Estimates from a network trained on simulations for materials that may not exist (not simulated directly)

Task: estimate the ML-r2SCAN+rVV10 result for CdTe₅ (Cmmm).
Answer: unscreened Drude plasma energy 5.16 eV